These calculated values have been blurred a little, so none is exact

| formula | symmetry | case | method | remark | result |
|---|---|---|---|---|---|
| 4H-SiC | - | nearest-neighbor pair of substitutional Ti on the Si sublattice and a Be atom occupying a Si site | approximate HSE06 | - | -1/-2 level, VBM-referenced 1.21 eV |
| Hf0.5Zr0.5O2 in hafnia's polar orthorhombic form, with Hf and Zr in alternate (001) planes | - | C at a site normally held by O adjacent to La on the Zr sublattice | approximate HSE06 | - | ε(+1/0) above the valence band maximum 3.03 eV |
| CaF2 | Fm-3m | O occupying one F site next to a vacancy on the Ca sublattice | approximate HSE06 | O_F–v_Ca(-3) may not be converged; O_F–v_Ca can rearrange into a lower defect | (-2/-3) level measured from the valence band maximum 5.96 eV |
| wurtzite GaN | P63mc | Sc in place of one Ga atom beside P substituting for N | approximate HSE06 | - | thermodynamic charge transition level (+1/0) from the valence band 0.47 eV |
| monoclinic HfO2 | P21/c | interstitial H beside N substituting for O | approximate HSE06 | the host may rearrange around N_O–H_i(+6); N_O–H_i(+6) may not be converged; the host may rearrange around N_O–H_i(+5); N_O–H_i(+5) may not be converged | thermodynamic charge transition level (+6/+5) from the valence band 0.68 eV |
| zinc-blende ZnSe | - | Al on Zn's site next to a vacancy of Se | approximate HSE06 | the host may rearrange around Al_Zn–v_Se(-1) | +1/-1 level, VBM-referenced 2.61 eV |
| monoclinic ZrO2 | - | single C atom replacing O next to Hf substituting for Zr | approximate HSE06 | - | E(+3/+1) − E_VBM 2.68 eV |
| α-Al2O3 | - | Ca substituting for Al | approximate HSE06 | - | transition level above valence band (0/-1) 0.57 eV |
| alpha-quartz SiO2 | P3221 | nearest-neighbour pair of S at a site normally held by O and the Hf_Si substitutional defect | approximate HSE06 | some electrons of Hf_Si–S_O(-2) may be the host's own; the host may rearrange around Hf_Si–S_O(-2) | position of the 0/-2 level above the VBM 7.08 eV |
| zircon-type HfSiO4 | - | complex of the F-on-O substitution and the Hf vacancy at nearest-neighbour separation | approximate HSE06 | the host may rearrange around F_O–v_Hf(+1) | transition level above valence band (+1/-1) 1.2 eV |
| diamond cubic Si | Fd-3m | Au on Si's site next to Te on Si's site | approximate HSE06 | at or just beyond a band edge in HSE06 | transition level above valence band (+2/+1) 0.16 eV |